Estimates from a network trained on simulations (not first-principles results)

Calculations on CaLiCs2Br5 [Cmc21] with ML-r²SCAN+SOC yield a conduction spin splitting of 0 meV.
Calculations on LaF3 [P-3c1] with ML-r²SCAN+SOC yield a conduction spin splitting of 0 meV.
With ML-r²SCAN+SOC, we obtain for Bi3As(NO3)3F3 [Cmc21] a conduction spin splitting of 36 meV.
Calculations on VTl2RbSe4 [Cm] with ML-r²SCAN+SOC yield a conduction spin splitting of 18 meV.
With ML-r²SCAN+SOC, we obtain for PbZrBr6 [C2/m] a conduction spin splitting of 0 meV.
Calculations on TaCa2Na3Se6 [C2/m] with ML-r²SCAN+SOC yield a conduction spin splitting of 0 meV.
With ML-r²SCAN+SOC, we obtain for C10H10KNO3 [C2] a conduction spin splitting of 0 meV.
Calculations on RbH2PO4 [P21/c] with ML-r²SCAN+SOC yield a conduction spin splitting of 0 meV.
Calculations on Cu3In3Al4Mg6S18 [P-1] with ML-r²SCAN+SOC yield a conduction spin splitting of 0 meV.
Calculations on AsF5 [Pnma] with ML-r²SCAN+SOC yield a conduction spin splitting of 0 meV.
Calculations on CrCs2O4 [Pnma] with ML-r²SCAN+SOC yield a conduction spin splitting of 0 meV.
Calculations on CrTiO8Se [P-1] with ML-r²SCAN+SOC yield a conduction spin splitting of 0 meV.